Q: What does ML-DFT (r2SCAN) give for PtSn2/SiGe (110)?
A: The energy per unit interface area is 0.69 J m-2.

Q: What does ML-r2SCAN+U give for RbCuO (space group Cmcm) (at 300 K)?
A: The lattice thermal conductivity without isotope scattering is 1.84 W m⁻¹ K⁻¹.

Task: estimate the ML-r2SCAN+rVV10 result for titanium lanthanum zirconium barium oxide glass (Ti0.55La0.29Zr0.09Ba0.07O1.785) (remark: a learned potential made the glass).
Answer: modulus of elasticity 97 GPa

Q: What does ML-hybrid DFT (HSE06) give for a Mg2Sc2Se5(10-4) slab (space group P2/m) (from the bulk band edges)?
A: The ionization potential is 5.69 eV.

Task: estimate the ML-DFT (r2SCAN) result for Si-B-P-Ir glass (17 at.% B, 14 at.% P and 13 at.% Ir, balance Si) (remark: a learned potential made the glass).
Answer: energy of formation from the elements 0.05 eV/atom

Task: estimate the ML-DFT-PBEsol result for Ni12SiB3 (space group P21/m).
Answer: electrical resistivity at 300 K 23.5 uOhm cm

Task: estimate the ML-r2SCAN+rVV10 result for Si-Ta-Ge-O glass (cation ratio Si:Ta:Ge = 79:13:8) (remark: a learned potential made the glass).
Answer: mass density (ρ) 3.03 g/cm³

Task: estimate the ML-r2SCAN+rVV10 result for cubic TiW (110) [bcc (110)]/SiO2 (100) [P41212] (remark: this method failed a lab check).
Answer: interfacial work of separation 3.32 J m-2